formula & space group & system & functional & remark & result \\
\hline
YGeTaO$_6$ & P312, No. 149 & - & ML-r2SCAN & - & ΔE$_f$ -2.92 eV/atom \\
scandium tungsten hydride Sc$_3$WH$_8$ & I4/mmm, No. 139 & (213) face & ML-r2SCAN & - & surface energy σ 1.19 J m⁻² \\
a-Ta–Ge–Pb–O (13.6 at.% Ta, 13.3 at.% Ge, 6.3 at.% Pb and 66.8 at.% O) & - & - & ML-r2SCAN+rVV10 & a learned potential made the glass & E 60 GPa \\
ZrB$_2$(0001) [P6/mmm]/Pr$_2$O$_2$Se(0001) [P$\bar{3}$m1] interface & - & - & ML-r2SCAN+rVV10 with HSE06 band edges & this method failed a lab check; 4f levels left out & n-type Schottky barrier height 0.58 eV \\
Re(10$\bar{1}$0) [P6$_3$/mmc]/NaAlF$_4$(010) [Cmcm] interface & - & - & ML-r2SCAN+rVV10 with HSE06 band edges & this method failed a lab check & n-type Schottky barrier height 2.73 eV \\
K2Na2HgP2 & R-3m & - & ML-HSE06 & - & predicted electronic band gap 1.62 eV \\
Sr-Pt-In compound Sr$_3$PtIn & Cmcm, No. 63 & - & ML-r2SCAN+rVV10 & - & predicted electronic band gap 0.00 eV \\
a-SiBN:H (12 at.% Si, 49 at.% B, 13 at.% N and 26 at.% H, 2.345 g/cm3) & - & - & ML-r2SCAN+rVV10 & a learned potential made the glass & E 218 GPa \\
VSn$_2$/Ge(110) stack & - & - & ML-r2SCAN with HSE06 band edges & this method failed a lab check & n-type Schottky barrier height 0.69 eV \\
Ac$_2$MgSiHN$_7$ & R$\bar{3}$m, No. 166 & - & ML-r2SCAN+rVV10 & - & shear modulus G 69 GPa \\
Bi$_3$H$_{17}$C$_{14}$NClO$_4$ & P2$_1$/c, No. 14 & - & ML-r2SCAN+rVV10 & - & average electron effective mass 3.2 m_0 \\
Fe-Re compound Fe$_3$Re$_8$ & C2/m, No. 12 & (10$\bar{1}$) face & ML-r2SCAN & - & workfunction 4.55 eV \\
Sc-Pt-Al compound Sc$_2$Pt$_5$Al & Pbam, No. 55 & - & ML-r2SCAN & - & Drude plasma frequency 2.95 eV \\
TePbWO6 & Cmmm & - & ML-r2SCAN & - & K$_0$ 102 GPa \\
francium nickel chloride Fr$_3$NiCl$_5$ & I4/mcm, No. 140 & (101) face, from the bulk band edges & ML-r2SCAN+rVV10 & - & IP 6.25 eV \\
barium magnesium zinc silicide Ba$_2$MgZn$_3$Si$_4$ & P$\bar{4}$m2, No. 115 & - & ML-PBEsol & - & ΔE$_f$ -0.33 eV/atom \\